At the ML-HSE06 + SOC level, the interface of CdS₀.₂₅Se₀.₅₆₂₅Te₀.₁₈₇₅ with Ga₀.₄₃₇₅Al₀.₅₆₂₅Sb on GaSb(001) (remark: this method failed a lab check) shows a CBM of Al₀.₅₆₂₅Ga₀.₄₃₇₅Sb relative to CdS₀.₂₅Se₀.₅₆₂₅Te₀.₁₈₇₅ of 1.11 eV.
At the ML-HSE06 + SOC level, the interface of CdTe with CdTe₀.₄₃₇₅Se₀.₅₆₂₅ on In₀.₇₅Al₀.₂₅Sb(001) (remark: this method failed a lab check) shows a CBM of CdSe₀.₅₆₂₅Te₀.₄₃₇₅ relative to CdTe of -0.44 eV.
At the ML-HSE06 + SOC level, the interface of In₀.₁₈₇₅Al₀.₁₂₅Ga₀.₆₈₇₅As with AlP₀.₆₈₇₅As₀.₃₁₂₅ on GaAs(001) (remark: this method failed a lab check) shows a CBM of AlAs₀.₃₁₂₅P₀.₆₈₇₅ relative to In₀.₁₈₇₅Al₀.₁₂₅Ga₀.₆₈₇₅As of -0.15 eV.
According to ML-HSE06 + SOC, In0.8125Al0.1875Sb/In0.9375Ga0.0625Sb on In0.5Al0.5Sb(110) (remark: this method failed a lab check) has a CBM of In₀.₉₃₇₅Ga₀.₀₆₂₅Sb relative to In₀.₈₁₂₅Al₀.₁₈₇₅Sb of -0.23 eV.